Machine-learning estimates

Q: What does ML-r2SCAN give for ScMg15 in P-6m2?
A: The bulk modulus is 40.5 GPa.

Q: What does ML-r2SCAN give for Zr₆GeGa in P4/mmm, tetragonal?
A: The energy of formation is -0.39 eV/atom.

Task: estimate the ML-r²SCAN+rVV10 with HSE06 band edges result for rutile RuO₂(100)/HgSe(0001) [P6̄m2] (remark: this method failed a lab check).
Answer: electron barrier -0.08 eV

Q: What does ML-r²SCAN+rVV10 with HSE06 band edges give for monolayer SnS2 on Td-WTe2 (remark: this method failed a lab check)?
A: The electron barrier is 0.26 eV.